ML-r2SCAN gives the (1-12) surface of La4Co3BO12 (space group P-1) a γ_surf of 1.25 J m⁻².

ML-r²SCAN+rVV10 gives Er(0001) on IrO2(110) (remark: this method failed a lab check) a work of separation (WoS) of 6.27 J m⁻².

ML-r2SCAN gives YNiMg (space group Pnma, No. 62) (remark: without LO-TO splitting) a highest phonon wavenumber at q = 0 (without LO–TO splitting) of 254 cm-1.

ML-r²SCAN+rVV10 gives RbMnF3(100) on Ca2Al2O5(010) (remark: this method failed a lab check) a work of separation (WoS) of 1.51 J m⁻².